Neural-network predictions for possibly hypothetical materials (not first-principles results):

- CuGeSe2O (R-3): ML-PBEsol+U static dielectric constant 9.1